Surrogate-model predictions

When interstitial F next to interstitial Li in beta-Ga2O3 (space group C2/m) is calculated with estimated hybrid DFT (HSE06) (remark: shallow levels aren't counted), the transition level below conduction band (+2/+1) is 3.97 eV.

When a P_Ga-Liᵢ pair in wurtzite GaN is calculated with ML-predicted hybrid DFT (HSE06) (remark: shallow levels aren't counted), the transition level below conduction band (+3/+1) is 0.93 eV.

When a Coᵢ-Feᵢ pair in MgO (space group Fm3̄m, no. 225) is calculated with ML-predicted hybrid DFT (HSE06) (remark: shallow levels aren't counted), the transition level below conduction band (+6/+5) is 6.34 eV.

We ran ML-predicted hybrid DFT (HSE06) on a La_Cu-Sn_Cu pair in Cu₂O (space group Pn3̄m, no. 224) (remark: shallow levels aren't counted) and found that its transition level below conduction band (+2/+1) is 1.22 eV.

We ran estimated hybrid DFT (HSE06) on an As_Si-Na_Si pair in 4H-SiC (remark: shallow levels aren't counted) and found that its transition level below conduction band (+1/0) is 2.68 eV.

When a Cd_La-Hᵢ pair in A-La₂O₃ is calculated with surrogate hybrid DFT (HSE06) (remark: shallow levels aren't counted), the transition level below conduction band (+1/0) is 4.65 eV.

We ran ML-estimated hybrid DFT (HSE06) on an As_Y-Cᵢ pair in bixbyite Y₂O₃ (remark: shallow levels aren't counted) and found that its transition level below conduction band (-2/-4) is 0.64 eV.

We ran ML-estimated hybrid DFT (HSE06) on a Be_Al-V_O pair in α-Al₂O₃ (remark: shallow levels aren't counted) and found that its transition level below conduction band (+1/0) is 3.73 eV.

We ran ML-estimated hybrid DFT (HSE06) on a Fe_Ga-V_O pair in InGaZnO₄ (space group P2/m, no. 10) (atomically ordered alloy) (remark: shallow levels aren't counted) and found that its transition level below conduction band (+1/-1) is 0.18 eV.

We ran surrogate hybrid DFT (HSE06) on an Al_W-Cl_Se pair in 2H-WSe₂ (space group P6₃/mmc, no. 194) (remark: shallow levels aren't counted) and found that its transition level below conduction band (0/-1) is 1.33 eV.

We ran ML-estimated hybrid DFT (HSE06) on a Cd_Hf-Si_Hf pair in m-HfO₂ (remark: shallow levels aren't counted) and found that its transition level below conduction band (+1/0) is 5.12 eV.

We ran ML-estimated hybrid DFT (HSE06) on a Sn_Zr-Nᵢ pair in m-ZrO₂ (remark: shallow levels aren't counted) and found that its transition level below conduction band (+4/+3) is 5.12 eV.

We ran ML-predicted hybrid DFT (HSE06) on a Sc_Al-Crᵢ pair in wurtzite AlN (remark: shallow levels aren't counted) and found that its transition level below conduction band (0/-1) is 0.38 eV.

When a C_O-Hᵢ pair in anatase TiO₂ (space group I4₁/amd, no. 141) is calculated with ML-estimated hybrid DFT (HSE06) (remark: shallow levels aren't counted), the transition level below conduction band (+1/-1) is 0.5 eV.

When a Re_Hf-Nᵢ pair in HfZrO₄ (space group Pc, no. 7) (atomically ordered alloy) is calculated with ML-estimated hybrid DFT (HSE06) (remark: shallow levels aren't counted), the transition level below conduction band (+4/+2) is 3.68 eV.

When a V_O-Naᵢ pair in rhombohedral LaAlO₃ is calculated with estimated hybrid DFT (HSE06) (remark: shallow levels aren't counted), the transition level below conduction band (+3/+1) is 2.01 eV.

When Be on Si's site next to a vacancy of Si in β-Si3N4 (space group P63/m) is calculated with estimated hybrid DFT (HSE06) (remark: shallow levels aren't counted), the transition level below conduction band (-5/-6) is 1.51 eV.

When a Pd_Si-Ru_Si pair in diamond cubic Si (space group Fd3̄m, no. 227) is calculated with surrogate hybrid DFT (HSE06) (remark: shallow levels aren't counted), the transition level below conduction band (+2/+1) is 0.99 eV.

We ran ML-hybrid DFT (HSE06) on a C_In-C_O pair in bixbyite In₂O₃ (remark: shallow levels aren't counted) and found that its transition level below conduction band (+2/+1) is 0.03 eV.

We ran ML-hybrid DFT (HSE06) on Sn on Ce's site next to interstitial H in ceria (CeO2) (space group Fm-3m) (remark: shallow levels aren't counted) and found that its transition level below conduction band (+1/0) is 0.4 eV.

When a Se_N-Clᵢ pair in Si₂N₂O (space group Cmc2₁, no. 36) is calculated with surrogate hybrid DFT (HSE06) (remark: shallow levels aren't counted), the transition level below conduction band (0/-2) is 1.21 eV.

When a Sr_Mo-W_Mo pair in 2H-MoS₂ is calculated with ML-estimated hybrid DFT (HSE06) (remark: shallow levels aren't counted), the transition level below conduction band (-1/-2) is 0.74 eV.